Machine-learning estimates, not calculations

## monoclinic HfO2, nearest-neighbour configuration of W at a site normally held by Hf and C on the O sublattice
ML-predicted HSE06 results
remark: shallow levels aren't counted
transition level above valence band (+6/+4): 2.02 eV

## 3C-SiC, complex of an extra F atom between lattice sites and one Ge atom in place of a host Si atom at nearest-neighbour separation
estimated HSE06 results
binding energy (positive if they attract) (Ge_Si(0) + F_i(-1) → Ge_Si–F_i(-1)): -0.02 eV